Estimates, from a fitted model

# ML-estimated fundamental band gap [electron-volts]; ML-estimated shear modulus [GPa]; ML-estimated volume per atom V₀ [Å³]; ML-estimated formation enthalpy [eV/at.]; ML-estimated total thermal conductivity [W/(m K)]
Ca3Si0.51Ge0.49O is 0.81 45.9 21.2 -1.68 1.4
B0.97P0.03 is 1.97 179 7.78 -0.16 51
CsCa0.96Sr0.04Br3 is 6.61 9.4 36.9 -2.33 0.66
AgSbSCl2 is 2.24 11.4 24.3 -0.62 0.42
Li2Hg3S4 is 2.15 17.7 21.3 -0.65 0.9
WSe0.82Te1.18 is 0.87 26.8 23.5 -0.31 10
CsScSiS4 is 2.93 15.5 25.9 -1.60 1.1
Tl2SI6 is 1.66 7.2 37.9 -0.24 0.51